## CaTl₂SnAs₄ in I4̄
ML-r2SCAN+rVV10, quasi-harmonic to first order results
mean linear thermal expansion coefficient at 300 K from r2SCAN: 6 10⁻⁶/K

## ZrAg2Si2 in I4/mmm, (112) surface
ML-r2SCAN meta-GGA results
γ_surf: 0.9 J/m^2

## Ru2Te3 in R-3c, neutral Ru vacancy, Ru-rich
ML-r2SCAN+U results
ΔE_f: 0.3 eV

## BaSnₓTi₁₋ₓO₃ (x = 0.5)/LaₓY₁₋ₓLuO₃ (x = 0.5) heterostructure, coherently strained to (001)-oriented BaZrO₃
an ML model of a dielectric-dependent hybrid + SOC results
remark: this method failed a lab check
valence band offset of BaSn₀.₅Ti₀.₅O₃ with respect to La₀.₅Y₀.₅LuO₃: -0.3 eV

## LuScAl in P4mm
ML-r2SCAN meta-GGA results
plasma frequency: 3.0 eV

## GaAu₅ in P6/mmm
ML-r2SCAN meta-GGA results
formation energy: 0.0 eV per atom

## KZr₂Ag₃ in P3̄m1
ML-r2SCAN meta-GGA results
bulk modulus K: 48 GPa

## Sc₃B₄P in P6̄m2
ML-r2SCAN meta-GGA results
elastic shear modulus: 149 GPa

## SmOsGe in I4/mmm
ML-r2SCAN meta-GGA results
plasma frequency: 2.9 eV

## (111)-oriented Co₂Si surface in Fm3̄m
ML-r2SCAN+rVV10 results
ionization potential: 4.9 eV

## LiCoTi2O6 in C2/c
ML-r2SCAN meta-GGA results
formation energy: -2.6 eV per atom

## LiScTe2 in R-3m
ML-r2SCAN meta-GGA results
optical dielectric constant calculated with r2SCAN: 9